compound & space group & system & theory & remark & result \\
\hline
rhombohedral KTbS$_{2}$(0001)/wurtz-kesterite Ag$_{2}$ZnSiS$_{4}$(010) junction & - & - & ML-r²SCAN+rVV10 with HSE06 band edges & 4f levels left out & barrier height for holes going from KTbS$_{2}$ to Ag$_{2}$ZnSiS$_{4}$ 2.79 eV \\
Ge$_{5}$O$_{8}$ & P4$_{3}$32, cubic & (110)-oriented surface & ML-r²SCAN+U & - & VBM depth below vacuum 6.39 eV \\
Pd$_{8}$Sb$_{3}$Sn$_{3}$Y$_{2}$ & I-42m, tetragonal & (110)-oriented surface & ML-r2SCAN & - & surface energy 0.91 J m-2 \\
F$_{8}$HgTl$_{2}$ & C2/m, monoclinic & - & ML-r2SCAN & - & effective hole mass 3.14 m_e \\